compound	symmetry	method	B0 [GPa]
Hf3MoC4	I4/mmm	ML-DFT (r2SCAN)	273
Cs2FrBi2SbV2O12	C2/c	ML-DFT-PBEsol	38.7